At the ML-hybrid DFT (HSE06) level, tungsten hexafluoride [Pnma] shows an estimated bandgap of 6.86 eV. According to ML-r²SCAN+rVV10, bilayer LiNbCl6 (remark: this method failed a lab check) has a separation work of 0.215 J/m2. According to ML-r²SCAN+rVV10 with HSE06 band edges, Pt(111)/ZnWO4(010) has an electron Schottky barrier of 1.29 eV. According to an ML model of the study of adsorption in HSE06 (starting from r²SCAN's structures), NiMo3B3(1 3 0) surface [Cmcm] has an O adsorption energy (HSE06) of -1.40 eV. At the ML-DFT (r2SCAN) level, BeMo2C(10-10) surface [P6_3/mmc] shows an O adsorption energy (r2SCAN) of -1.79 eV. According to ML-r²SCAN+U, Tc2O2Cl4F [P-1] has an E_f of -1.28 eV per atom. According to ML-DFT (r2SCAN), the (Ge_Sr + Sr_Ge) defect complex in HfSr4Ge3O12 [Im-3m] (charge: 0) has a site-exchange energy for two neighboring atoms of 5.68 eV. At the ML-DFT (r2SCAN) level, IrFeVGe [F-43m] shows a bulk modulus B0 of 227 GPa. At the ML-DFT (r2SCAN) level, the (100) surface of NH4CaCl3 [Pmc21] shows a surface energy σ of 0.25 J/m2. At the ML-r²SCAN+rVV10 with HSE06 band edges level, cubic PbSe(111) grown on fluorite CaF2(110) shows a hole barrier from PbSe into CaF2 of 5.21 eV. According to ML-r²SCAN+rVV10, Sr(001) on Zr-ended SrZrO3(101) (orthorhombic perovskite structure) (remark: this method failed a lab check) has a work of interfacial separation per unit area of 1.28 J/m2. According to ML-DFT (r2SCAN), a-Fe54Hf12B34 (at.%) (remark: a learned potential made the glass) has a density of 8.64 g cm⁻³. According to ML-r²SCAN+U, TaCu6O8Cl [Fm-3m] has an electron band mass of 2.07 m0. At the ML-DFT (r2SCAN) level, the (20-1) surface of Ho4CdS7 [Cm] (remark: 4f levels left out) shows an ionization energy of 6.07 eV. According to ML-r²SCAN+rVV10, Ru(0001)/MoSi-ended Mo5Si3(110) (remark: this method failed a lab check) has a work of interfacial separation per unit area of 5.03 J/m2. According to ML-DFT (r2SCAN), a neutral vacancy on the Fe sublattice in FeHfSi [Pnma] (at the Fe-rich extreme) has a defect formation enthalpy ΔHf of 1.95 eV. At the ML-DFT (r2SCAN) level, Re3Fe21Zn4Ge4 [P-6m2] shows an E_f of 0.07 eV per atom. According to ML-DFT (r2SCAN), InLu2Li3O6 [C2/m] has an estimated bandgap of 4.11 eV. At the ML-hybrid DFT (HSE06) level, the (001) surface of InP2 [P43212] (from the bulk band edges) shows an ionization energy of 5.25 eV. At the ML-r²SCAN+rVV10 with HSE06 band edges level, Bi(0001) on BaO(110) (rock salt structure) shows an electron Schottky barrier of 0.85 eV. At the ML-DFT-PBEsol level, La6SiRh4(1 1 4) surface [I4/mmm] shows a work function of 2.78 eV. At the ML-r²SCAN and HSE06 level, Sr7Sb4Pd2O23 [P2] shows an optical permittivity ε_opt of 4.59. According to ML-DFT (r2SCAN), Mo2Re2Ta7C5 [Cm] has a bulk modulus B0 of 294 GPa. According to ML-DFT (r2SCAN), a neutral Mn vacancy in CrMn2C [P21/m] (Mn-rich) has a defect formation enthalpy ΔHf of 1.69 eV. According to ML-DFT (r2SCAN), the (100) surface of MgPt3 [Pmmn] has a work function of 4.90 eV. According to ML-HSE06 on a learned potential's paths, Ba migration by the interstitial mechanism in Ba2DyBiO6 [Fm-3m] (charge: 2, path: the easiest) has a migration energy of 0.57 eV. According to ML-DFT (r2SCAN), the OsTc/amorphous ZrO2 interface (remark: a learned potential made the glass) has an unrelaxed W_sep of 2.64 J/m2. According to ML-DFT (r2SCAN), Ir2Sn4LuLi15(3 1 0) surface [I-43d] has a H2O adsorption energy (r2SCAN) of -0.95 eV. According to ML-DFT (r2SCAN), the Mo(Nb) alloy at 600 K has a free energy change per solute atom on segregation from the bulk to grain boundaries of -0.13 eV. According to ML-DFT (r2SCAN), CaRu [Pnma] has a bulk modulus B0 of 62 GPa. According to ML-DFT (r2SCAN), ZrGa3O6 [R-3] has a low-frequency dielectric constant of 28.9. According to ML-r²SCAN+D3, non-crystalline Ge52Sb18S30 (at.%) (remark: a learned potential made the glass) has a formation energy of -0.05 eV per atom.